Surrogate-model predictions

| Crystal | Functional | Remark | Work of separation per unit area [J m⁻²] |
|---|---|---|---|
| Ac(111) [Fm$\bar{3}$m]/Cu$_3$Ge(001) [Pmmn] | ML-predicted r2SCAN+rVV10 | - | 2.4 |
| Pt(111) [Fm$\bar{3}$m]/AlGaN$_2$(110) [Pmc2$_1$] [wurtzite (10-10)] | ML-predicted r2SCAN+rVV10 | this method failed a lab check: work of separation | 2.5 |
| TiIr$_3$(100) [Pm$\bar{3}$m]/La(110) [Fm$\bar{3}$m] | ML-predicted r2SCAN+rVV10 | - | 3.9 |
| CoSi$_2$(110) [Fm$\bar{3}$m]/RbO(011) [Immm] | ML-predicted r2SCAN+rVV10 | this method failed a lab check: work of separation | 0.7 |